These calculated values have been blurred a little, so none is exact.

The approximate DFT-HSE06 functional places the transition level below conduction band (0/-1) for the complex formed by substitutional fluorine on the carbon site and substitutional germanium on the silicon site in 4H-SiC at 0.60 eV.
With the approximate DFT-r2SCAN functional, the segregation energy at the deepest site for Sn in Ag at 500 K works out to about -0.39 eV.
For O on C's site next to Sn on C's site in C (Fd-3m), the binding energy (positive if they attract) (Fermi level at the valence band's top) at the approximate DFT-HSE06 level of theory is about 2.78 eV.
Checked the approximate r²SCAN+rVV10 with HSE06 band edges conduction offset (film less substrate) for SiC (110) (F-43m) on a RuSb2 (110) substrate and got about 0.95 eV.
Here the migration barrier (in all three dimensions) for migration of the Ga_Ge–V_Ge pair in Ge (-2 charge state, unpaired electrons: 1) (remark: The final single points moved r2SCAN's barrier by -0.14 eV, so it depends on the k-points, or on which electronic state a run finds; At the lowest form or the saddle a carrier is only weakly bound, and spreads over much of the supercell; The program warned of excitonic_instability at the lowest form or on the highest hop, so an electronic state may not be the lowest) is given by approximate DFT-r2SCAN as 0.58 eV.
